Estimates for ideal, clean interfaces

Crystal & Method & Remark & W_sep [J/m2] \\
\hline
Nb6C5(021)/HfW2(111) interface & ML-estimated r2SCAN+rVV10 & - & 4.8 \\
BaS(100)/SiS2(010) interface & ML-estimated r2SCAN+rVV10 & - & 0.2 \\
ScAlN2(010) [wurtzite (10-10)]/SrZn2As2(10-11) interface & ML-estimated r2SCAN+rVV10 & - & 1.4 \\
TiAl(110)/ZnSe(110) interface & ML-estimated r2SCAN+rVV10 & this method failed a lab check: work of separation & 1.3 \\
Al(111)/GaP(111)B interface & ML-estimated r2SCAN+rVV10 & this method failed a lab check: work of separation & 1.5 \\
TiRu(111)/Hf2S(0001) interface & ML-estimated r2SCAN+rVV10 & - & 4.8 \\
YPd3(100)/AlB2(10-11) interface & ML-estimated r2SCAN+rVV10 & - & 3.5 \\
SrAg5(0001)/WC(11-20) interface & ML-estimated r2SCAN+rVV10 & - & 2.8 \\
Ti2O3(0001)/VNi3(112) interface & ML-estimated r2SCAN+rVV10 & - & 2.7 \\
NiSb(10-11)/Li3N(11-20) interface & ML-estimated r2SCAN+rVV10 & this method failed a lab check: work of separation & 2.3 \\
CdTe(111)B/cubic C(111) interface & ML-estimated r2SCAN+rVV10 & - & 2.2 \\
TaB(010)/TiNb3O6(10-11) interface & ML-estimated r2SCAN+rVV10 & this method failed a lab check: work of separation & 2.4 \\
Aem2 Ta3S2(010) on Pm-3m TbHg(100) & ML-estimated r2SCAN+rVV10 & - & 2.3 \\
Fm-3m Al(111) on P-1 Ca2V2O7(101) & ML-estimated r2SCAN+rVV10 & this method failed a lab check: work of separation & 0.6 \\
Sc5Ge3(10-10)/TiB2(0001) interface & ML-estimated r2SCAN+rVV10 & - & 4.6 \\
Ni3Sn4(100)/ZrB12(100) interface & ML-estimated r2SCAN+rVV10 & - & 3.1 \\
VB2(10-12)/Cs(110) interface & ML-estimated r2SCAN+rVV10 & - & 1.1 \\
TlBiS2(0001)/PbI2(0001) [4H polytype] interface & ML-estimated r2SCAN+rVV10 & - & 0.2 \\
Ta2AlC(0001)/c-BN(110) interface & ML-estimated r2SCAN+rVV10 & this method failed a lab check: work of separation & 3.4 \\
TiRu(100)/LaAsTe(100) interface & ML-estimated r2SCAN+rVV10 & this method failed a lab check: work of separation & 2.7 \\
LiI(100)/LaSeF(10-12) interface & ML-estimated r2SCAN+rVV10 & - & 0.7 \\
Fm-3m InTe(111) on Fm-3m ZrB12(100) & ML-estimated r2SCAN+rVV10 & - & 1.6 \\
P63/mmc Zr3Al3C5(0001) on Im-3m Nb(110) & ML-estimated r2SCAN+rVV10 & - & 3.1 \\
I4/mcm Co2B(101) on F-43m ZnSe(111)A & ML-estimated r2SCAN+rVV10 & this method failed a lab check: work of separation & 1.4 \\